The numbers that follow are not calculations or measurements: all are machine-learned estimates of what the specified method would give. Some random noise has been added.

The estimated r2SCAN functional places the relaxed separation work (lower of the values for leaving the impurity on the film or on the substrate) for Pt(111)/rhombohedral trifluoride-type AlF3(01-12) with 1.2e15 Ti atoms per square centimetre between film and substrate (remark: not checked against measurements) at 0.65 J/m².
The estimated r2SCAN value of the dopant segregation energy (positive if the dopant prefers the semiconductor interior to every interface site) for the Pd_i defect at the boundary between Si(111) and a film of ScZn12 (remark: an idealized interface) is -2.02 eV.
As for TiN(001) on TaN-ended Ta2N(-12-11) (ε-Fe2N structure) with N at 8.8 atoms per nm² where the two meet (remark: this method has passed no lab check, and failed one on pairs that react), the work of separation (relaxed separated slabs minus the joined interface, per unit area, with the impurity on its preferred side) with estimated r2SCAN+rVV10 comes out at 0.4 J/m².
Modelling a single S atom replacing Se with a single Ni adatom as its nearest neighbour in monolayer WSe2 (remark: all defects neutral) with estimated HSE06, one finds that the pairwise binding energy is 0.8 eV.
Checked the estimated HSE06 defect binding energy (pair and separate parts all uncharged, positive means bound) for a single Au interstitial paired with Fe substituting for Ga at nearest-neighbour distance in GaP (F-43m) and got about 1.33 eV.
Checked the estimated r2SCAN segregation energy (dopant energy at the best interface site minus that inside the semiconductor) for a single N interstitial at the buried interface of TiB2-covered Si(111) (remark: an idealized interface) and got about -2.0 eV.
Estimated r2SCAN | Zn occupying one Si site at the buried interface of YRh-covered Si(001) (remark: an idealized interface) | interfacial dopant segregation energy | -2.2 eV
For a system consisting of a single Cl interstitial at an interface site in the Zr5Si3/Ge(110) stack (remark: an idealized interface), the estimated r2SCAN dopant segregation energy (best interface site relative to the semiconductor interior, negative if the interface is preferred) is about -4.09 eV.
